ML-r2SCAN+rVV10 predicts that La6Ir2SeTi3 (C2/m) has an average interband contribution to Im(ε) in the 800–2500 nm range of 40.2.
ML-r2SCAN predicts that Sr2GeSi (Amm2) has an average interband contribution to Im(ε) in the 800–2500 nm range of 7.1.
ML-r2SCAN gives the Sc-Ni-In compound Sc5Ni4In (P4/mmm) an average interband contribution to Im(ε) in the 800–2500 nm range of 16.8.
ML-r2SCAN gives the erbium hafnium zinc silicide ErHfZnSi2 (C2/m) an average interband contribution to Im(ε) in the 800–2500 nm range of 26.4.
ML-r2SCAN predicts that the silver palladium selenide Ag3PdSe (R32) has an average interband contribution to Im(ε) in the 800–2500 nm range of 17.3.
ML-r2SCAN gives Ba2IrNiZn6 (Fm-3m) an average interband contribution to Im(ε) in the 800–2500 nm range of 7.8.
ML-r2SCAN predicts that Sr3Ni2Mg9 (P-31m) has an average interband contribution to Im(ε) in the 800–2500 nm range of 37.5.
ML-r2SCAN predicts that V8Co7Sn8Pd8Au (F-43m) has an average interband contribution to Im(ε) in the 800–2500 nm range of 32.7.